rhombohedral CuTi4S8 (space group R-3m, no. 166), neutral S vacancy (V_S), at the S-rich extreme by ML-r2SCAN+rVV10 => formation energy 2.60 eV
monoclinic ScMn18ZnMo4 (space group C2, no. 5) by ML-r²SCAN => estimated band gap 0.00 eV
tetragonal LaOs4B4 (space group P4_2/n, no. 86) by ML-BEEF-vdW => formation energy -0.37 eV per atom
Al0.875Ga0.125As0.9375Sb0.0625–GaAs1−xPx (x = 0.8125) heterointerface, strained to GaAs (110) by ML-HSE06+SOC (remark: this method failed a lab check) => hole barrier from the first layer into the second -0.08 eV
Er2CTe (space group P63/mmc), (0001) surface by ML-RPBE => adsorption energy of OH by RPBE -1.78 eV
amorphous 46.1SrO–41.6TiO2–12.4Ta2O5 (mol%) by ML-r2SCAN+rVV10 (remark: a learned potential made the glass) => formation energy -3.32 eV/atom
BeHg2S3 (space group Imm2), interstitial S, in the growth that favours it most by ML-r2SCAN+rVV10 with HSE06 band edges (remark: further charges may be stable) => formation energy with Fermi level in mid gap 1.45 eV
amorphous Ge53Si10Se33S4 by an ML model of a learned potential => density 4.35 g/cm³
amorphous La44H56 (1.769 g/cc) by ML-r2SCAN+rVV10 (remark: a learned potential made the glass) => formation energy -0.81 eV/atom
triclinic Sc10Si3O8 (space group P-1, no. 2) by ML-r²SCAN => estimated band gap 0.00 eV
orthorhombic BaCaPb2O6 (space group Pmc2_1, no. 26) by ML-r2SCAN+rVV10 => formation energy -1.99 eV per atom
trigonal NpRh3Zn2 (space group P-3m1, no. 164) by ML-r²SCAN => estimated band gap 0.00 eV